Neural-network predictions for real and hypothetical materials:

At the ML-RPBE level, the (100) surface of GdYbV2O8 (I-4m2) shows a ΔE_ads(OH) at the RPBE level of 1.8 eV.
According to ML-r2SCAN, the (010) face of NaSc2Y4Hf4N11 (Cmcm) has a ΔE_OH* (r2SCAN) of -1.4 eV.